Estimated by a model fitted to DFT

Compound; Theory; Remark; Work of separation [J/m²]
tetragonal NbAs(101)/cubic YSb(100) junction; estimated r2SCAN+rVV10; -; 1.36
Im-3m Mo(110) on P63/mmc V2AlC(0001); estimated r2SCAN+rVV10; -; 6.07
Ni(001) on TaC(110) (rock salt structure); estimated r2SCAN+rVV10; this method has passed no lab check, and failed one on pairs that react; 4.76
cubic LuPd(100)/benitoite-type BaTiSi₃O₉(0001) junction; estimated r2SCAN+rVV10; this method failed a lab check: work of separation; 2.13
orthorhombic Ta₃S₂(010)/trigonal Ta₂C(0001) junction; estimated r2SCAN+rVV10; -; 2.14
hexagonal MoN(101̄0)/tetragonal AgGaS₂(101) junction; estimated r2SCAN+rVV10; this method failed a lab check: work of separation; 1.45
orthorhombic SiS₂(010)/cubic Mg₃NF₃(100) junction; estimated r2SCAN+rVV10; -; 0.27
Ag(001)/corundum-structured In₂O₃(011̄2) interface; estimated r2SCAN+rVV10; this method failed a lab check: a work of adhesion's change between two substrates; 1.29
cubic Ca(100)/trigonal Ta₂C(0001) junction; estimated r2SCAN+rVV10; -; 2.08
trigonal GeO₂(011̄1)/orthorhombic Ag₂BaSnSe₄(001) junction; estimated r2SCAN+rVV10; -; 1
cubic VN(100)/orthorhombic GeS(100) junction; estimated r2SCAN+rVV10; this method failed a lab check: work of separation; 0.75
orthorhombic Sc₂S₃(001)/hexagonal NaO(101̄0) junction; estimated r2SCAN+rVV10; -; 1.54
I-42d AgGaSe2(101) on P212121 KAs(010); estimated r2SCAN+rVV10; -; 0.34
hexagonal WN(101̄0)/orthorhombic PtGe(001) junction; estimated r2SCAN+rVV10; -; 1.17
monoclinic Ir₄Si₅(001)/monoclinic TaSb₂(001) junction; estimated r2SCAN+rVV10; -; 3.03
bcc K(110)/tetragonal Ba₂ZrO₄(001) junction; estimated r2SCAN+rVV10; this method failed a lab check: work of separation; 0.29